Estimated by a model fitted to DFT

monoclinic ZrO2, C substituting for O and substitutional Cu on the Zr site side by side by ML-HSE06 (remark: shallow levels aren't counted) → CBM-referenced depth of ε(+2/+1) 2.6 eV
4H-SiC in P63mc, nearest-neighbour configuration of one Cl atom in place of a host Si atom and interstitial F by surrogate HSE06 (remark: shallow levels aren't counted) → 0/-1 transition level relative to the CBM (downward) 0.48 eV
diamond-cubic Ge in Fd-3m, nearest-neighbor pair of zinc at a germanium site and a zinc atom occupying a germanium site by ML-estimated HSE06 (remark: shallow levels aren't counted) → -2/-3 thermodynamic level below the CBM 0.26 eV
corundum (Al2O3), vacancy left by a missing Al atom adjacent to Na at an interstitial site by ML-HSE06 (remark: shallow levels aren't counted) → CBM-referenced depth of ε(+2/+1) 7.63 eV
beta-Si3N4, Ga occupying one Si site directly beside substitutional Si on the N site by surrogate HSE06 (remark: shallow levels aren't counted) → depth of the +3/+2 level below the CBM 5.4 eV
c-BAs, As on B's site next to Ti on B's site by ML-predicted HSE06 (remark: shallow levels aren't counted) → +3/+2 transition level relative to the CBM (downward) 1.65 eV
diamond cubic Si, one Co atom in an interstitial position adjacent to one Bi atom in place of a host Si atom by ML-HSE06 (remark: shallow levels aren't counted) → charge transition level (+1/0) below the conduction band minimum 0.31 eV
ceria (CeO2) in Fm-3m, Co interstitial in the first coordination shell of Sr substituting for Ce by ML-estimated HSE06 (remark: shallow levels aren't counted) → CBM-referenced depth of ε(+1/0) 1.75 eV
cubic diamond (C), B on C's site next to Se on C's site by ML-predicted HSE06 (remark: shallow levels aren't counted) → depth of the +1/0 level below the CBM 1.49 eV
rhombohedral LaAlO3, substitutional As on the La sublattice paired with the O vacancy by ML-HSE06 (remark: shallow levels aren't counted) → ε(-1/-2) measured down from the conduction band edge 1.34 eV
crystalline InGaZnO4, with Ga and Zn ordered in rows, 1NN complex of Ge at a site normally held by In with the Ag_Zn substitutional defect by ML-estimated HSE06 (remark: shallow levels aren't counted) → charge transition level (+2/+1) below the conduction band minimum 2.95 eV
quartz (SiO2) in P3221, P-on-Si substitution and Ag occupying one Si site on neighbouring sites by estimated HSE06 (remark: shallow levels aren't counted) → distance of the 0/-1 level below the conduction band 5.3 eV
wurtzite GaN, first-neighbour pair formed by Be substituting for Ga and a single Cr interstitial by ML-predicted HSE06 (remark: shallow levels aren't counted) → transition level below conduction band (+2/+1) 2.05 eV
monoclinic HfO2, Lu on Hf's site next to interstitial N by estimated HSE06 (remark: shallow levels aren't counted) → E_C − ε(+1/0) 3.45 eV
hexagonal La2O3, substitutional As on the La site as a nearest neighbour of substitutional Sr on the La site by estimated HSE06 (remark: shallow levels aren't counted) → transition level below conduction band (+2/+1) 4.71 eV
wurtzite ZnO, complex of substitutional Ca on the Zn site and C on the O sublattice at nearest-neighbour separation by ML-predicted HSE06 (remark: shallow levels aren't counted) → +1/0 level below the conduction band minimum 1.27 eV
cubic In2O3, substitutional Cu on the In sublattice paired with a V_In vacancy by ML-predicted HSE06 (remark: shallow levels aren't counted) → CBM-referenced depth of ε(+1/0) 1.7 eV
monoclinic Ga2O3, F on O's site next to Na on Ga's site by estimated HSE06 (remark: shallow levels aren't counted) → +1/0 transition level relative to the CBM (downward) 3.38 eV
wurtzite AlN, C on N's site next to Sn on Al's site by ML-estimated HSE06 (remark: shallow levels aren't counted) → transition level below conduction band (+4/+1) 5.55 eV
MgO in Fm-3m, Hf at a site normally held by Mg immediately neighbouring the Hf-on-Mg substitution by ML-HSE06 (remark: shallow levels aren't counted) → energy of the 0/-1 transition below the conduction band bottom 0.1 eV
cubic InP in F-43m, Cd on In's site next to Ta on In's site by ML-predicted HSE06 (remark: shallow levels aren't counted) → transition level below conduction band (+1/0) 0.09 eV